Approximate values from a learned model for materials that may not exist.

ML-r2SCAN run on KRbSeO4 [I-4m2] finished: bulk over shear modulus = 2.3
ML-r2SCAN run on AgYAl4 [P21/m] finished: permittivity at 633 nm (ε1) = -5
ML-r2SCAN run on Sc2Ti2Au [C2/c] finished: width of hyperbolic range = 0.00 eV
ML-r2SCAN run on Mg4Mn2Zn3 [P2/m] finished: mean field temperature = 625 K
ML-HSE06 run on Li12In2FeGe3Te16 [R-3m] finished: estimated band gap with spin-orbit coupling = 0.7 eV
ML-r2SCAN run on MnNi3B5C4 [I4/m] finished: longitudinal sound speed = 8.6 km/s
ML-HSE06 run on RbCsZnF4 [I4mm] finished: estimated band gap with spin-orbit coupling = 6.7 eV
ML-r2SCAN run on CaFeZnSi2 [I-4m2] finished: interband ε2 (2 eV) = 14
ML-r2SCAN run on BaMg3Al2 [P63/mmc] finished: interband ε2 (1 eV) = 33
ML-r2SCAN run on ScHf3Ti2N6 [C2/m] finished: mean sound speed = 4.8 km/s
ML-HSE06 run on KCd(CO3)F [P-6m2], (10-10) slab, from the bulk band edges finished: electron affinity = 2.1 eV
ML-r2SCAN run on CsIr2Al9 [P6/mmm] finished: unscreened plasma energy of free electrons = 3.4 eV
ML-r2SCAN+rVV10 with HSE06 band edges run on cadmium tin phosphide [I-42d], Ti dopant on a Sn site, optimal growth conditions for forming the defect (remark: further charges may be stable) finished: formation energy with Fermi level at valence band top (charge -1) = 2.7 eV
ML-r2SCAN run on Sc5Mn3Cu2Sb7 [P4/mmm] finished: interband ε2 (5 eV) = 9
ML-r2SCAN run on Hf4AlFe5SiN3 [Cm] finished: reflectance (633 nm) = 50 %
ML-r2SCAN run on Zn3SiAs4 [Cmm2] finished: resistivity times mean free path along worst axis = 44 ×10⁻¹⁶ Ω m²